Compound; Symmetry; Functional; Result
Sn2KSbSe6; P-31m; ML-r²SCAN and r²SCAN+rVV10; electronic permittivity 7.45
YBa2O3F; R3m; ML-r²SCAN; electronic permittivity 3.53
LaAg5Cl8; I-4m2; ML-HSE; electronic permittivity 3.52
Ga2SrGeSe6; P1; ML-r²SCAN; electronic permittivity 6.42
C4H6MnO6; P-1; ML-r²SCAN+U; electronic permittivity 2.57
Re3S4Br; P21/c; ML-HSE; electronic permittivity 6.96
lithium peroxide (Li2O2); P63/mmc; ML-HSE06, on the structure from r²SCAN; electronic permittivity in HSE06 2.69
SrCaFeO3Cl; P4/nmm; ML-r²SCANh; electronic permittivity 3.90
InLaN2; P21/c; ML-HSE; electronic permittivity 7.01
PtAg3NbNa2O7; Cmc21; ML-HSE; electronic permittivity 4.76
OsSeS; I-43m; ML-HSEsol; electronic permittivity 13.6
Bi2OSe2; P21/c; ML-HSE; electronic permittivity 11.0
PtCrGeO6; P42nm; ML-HSE; electronic permittivity 8.8
magnesium silicon arsenide (MgSiAs2); I-42d; ML-r²SCANh; electronic permittivity 8.4
NbZr2GaO8; I-42m; ML-PBEsol+U; electronic permittivity 5.72
MnPbF5; Pmn21; ML-r²SCAN; electronic permittivity by r2SCAN 3.14
Sr2DyAsO6; P21/c; ML-HSE; electronic permittivity 3.65
Bi2YO4Cl; P4/mmm; ML-r²SCAN; electronic permittivity 5.07
NbZrNa6O8; P-1; ML-r²SCAN; electronic permittivity 3.50
Sr2Cs2SbAsO6; P-3; ML-HSE; electronic permittivity 3.02
InBaAsS4; Pnma; ML-r²SCAN and r²SCAN+rVV10; electronic permittivity 5.86
SnRb4S4; Pmm2; ML-r²SCAN; electronic permittivity by r2SCAN 3.29
Ca2BaGe3O9; P-1; ML-r²SCAN; electronic permittivity by r2SCAN 3.13
K2Tl2Cd3CuF12; Cmce; ML-HSE; electronic permittivity 2.58